Output of a DFT surrogate for real and hypothetical materials.

With ML-r2SCAN+rVV10, we obtain for C2/c V2Se9(110) on P63/mmc Rh(10-11) (remark: this method failed a lab check) a work of separation of 2.5 J/m².
Calculations on t-HfO2(100) deposited on Ca3SiO(100), coincidence cell 2 with ML-r2SCAN+rVV10 (remark: this method failed a lab check) yield a work of separation of 1.6 J/m².
With ML-r2SCAN+rVV10, we obtain for R-3 CaSnF6(01-12) on Pnna SnWO4(010) (remark: this method failed a lab check) a work of separation of 0.3 J/m².
With ML-r2SCAN+rVV10, we obtain for TaC(100) deposited on HfRu(110) (remark: this method failed a lab check) a work of separation of 3.5 J/m².
Calculations on Pnma YScO3(001) on Cmcm YGe3(010) with ML-r2SCAN+rVV10 (remark: this method failed a lab check) yield a work of separation of 2.0 J/m².
Calculations on TiSi2(010) (Fddd) deposited on Zr3GeO8(001) with ML-r2SCAN+rVV10 (remark: this method failed a lab check) yield a work of separation of 1.7 J/m².
Calculations on V5Si3(110) deposited on TaS3(10-1) with ML-r2SCAN+rVV10 (remark: this method failed a lab check) yield a work of separation of 2.7 J/m².
With ML-r2SCAN+rVV10, we obtain for AlP(111)A deposited on TiS2(0001) (remark: this method failed a lab check) a work of separation of 0.9 J/m².
With ML-r2SCAN+rVV10, we obtain for Mo2GaC(0001) deposited on Ti3Al(0001), coincidence cell 2 (remark: this method failed a lab check) a work of separation of 5.4 J/m².
With ML-r2SCAN+rVV10, we obtain for RuS2(100) deposited on Sr2In2O5(100) (remark: this method failed a lab check) a work of separation of 1.6 J/m².
Calculations on Im-3m Cr(111) on P63/mmc BaAgSb(0001) with ML-r2SCAN+rVV10 (remark: this method failed a lab check) yield a work of separation of 1.3 J/m².
Calculations on R-3m PtCoO2(0001) on Pnma Ni2Ge(101) with ML-r2SCAN+rVV10 (remark: this method failed a lab check) yield a work of separation of 5.2 J/m².
Calculations on R-3m Ge4As2Te7(0001) on Pmn21 AgCu2PS4(010) with ML-r2SCAN+rVV10 (remark: this method failed a lab check) yield a work of separation of 0.3 J/m².
Calculations on TiO(001) deposited on Ba2NF(10-14) with ML-r2SCAN+rVV10 (remark: this method failed a lab check) yield a work of separation of 1.7 J/m².
With ML-r2SCAN+rVV10, we obtain for LaOF(001) deposited on Rb2S3(010) (remark: this method failed a lab check) a work of separation of 0.7 J/m².
Calculations on Tm2O2S(0001) deposited on Cu3Au(111), coincidence cell 4 with ML-r2SCAN+rVV10 (remark: this method failed a lab check) yield a work of separation of 1.1 J/m².
Calculations on CaCd2As2(0001) deposited on cubic LaAlO3(110) with ML-r2SCAN+rVV10 (remark: this method failed a lab check) yield a work of separation of 0.7 J/m².
Calculations on RbCl(100) deposited on CaSb2O6(10-12) with ML-r2SCAN+rVV10 (remark: this method failed a lab check) yield a work of separation of 0.5 J/m².
With ML-r2SCAN+rVV10, we obtain for PdTe(0001) deposited on CaS(100) (remark: this method failed a lab check) a work of separation of 0.7 J/m².
With ML-r2SCAN+rVV10, we obtain for Sr(10-10) deposited on cubic SrZrO3(100) (remark: this method failed a lab check) a work of separation of 1.2 J/m².
Calculations on TiO2(100) (P4_2/mnm) deposited on Nd2O2Se(0001) with ML-r2SCAN+rVV10 (remark: this method failed a lab check) yield a work of separation of 1.1 J/m².
With ML-r2SCAN+rVV10, we obtain for I4/mmm WSi2(110) on P3121 Se(10-10) (remark: this method failed a lab check) a work of separation of 1.8 J/m².
With ML-r2SCAN+rVV10, we obtain for Au(100) deposited on CuGaSe2(110) (remark: this method failed a lab check) a work of separation of 1.1 J/m².
With ML-r2SCAN+rVV10, we obtain for Fm-3m PtSn2(110) on P4/mmm CuAu(110), fit 4 (remark: this method failed a lab check) a work of separation of 1.9 J/m².
Calculations on Mo(111) deposited on SrZn2As2(0001) with ML-r2SCAN+rVV10 (remark: this method failed a lab check) yield a work of separation of 2.7 J/m².
With ML-r2SCAN+rVV10, we obtain for Ni3Sn4(100) deposited on ZnO(11-20) (remark: this method failed a lab check) a work of separation of 1.7 J/m².
With ML-r2SCAN+rVV10, we obtain for B13C2(0001) deposited on IrO2(110) (remark: this method failed a lab check) a work of separation of 4.4 J/m².
With ML-r2SCAN+rVV10, we obtain for K2S(110) deposited on BiTaO4(010) (remark: this method failed a lab check) a work of separation of 0.9 J/m².
With ML-r2SCAN+rVV10, we obtain for Pt(100) deposited on Nb2GaC(0001) (remark: this method failed a lab check) a work of separation of 6.4 J/m².
With ML-r2SCAN+rVV10, we obtain for GeS(100) deposited on rhombohedral GeTe(11-20) (remark: this method failed a lab check) a work of separation of 0.3 J/m².
With ML-r2SCAN+rVV10, we obtain for Ir3Si4(100) deposited on SrPd5(10-10) (remark: this method failed a lab check) a work of separation of 4.0 J/m².
With ML-r2SCAN+rVV10, we obtain for I4/mcm W5Si3(100) on P63mc MgTe(11-20), fit 3 (remark: this method failed a lab check) a work of separation of 1.2 J/m².